Estimated by a model fitted to DFT

surrogate r2SCAN+rVV10 run on Ni3Si (110) with a Ti2InN (10-10) overlayer finished: separation work = 2.88 J/m^2
surrogate r2SCAN+rVV10 run on I4/mmm Pt2Si(101) on Fm-3m RbBr(100) (remark: this method failed a lab check: work of separation) finished: separation work = 0.51 J/m^2